Estimates, from a fitted model

For each compound: ML-estimated Young modulus [GPa]; ML-estimated highest phonon frequency [cm⁻¹]
N0.3C0.7 is 49 2200
Co2Ga2Al is 200 370
RuSi2 is 270 490
Co13Mg126 is 62 290
IrMnO4 is 270 760
Ti0.52V0.48C is 480 710
Ta0.33Fe0.3015V0.0335Al0.335 is 250 430
Al0.0924Ge2.477Nb5.061Ga0.3696 is 250 350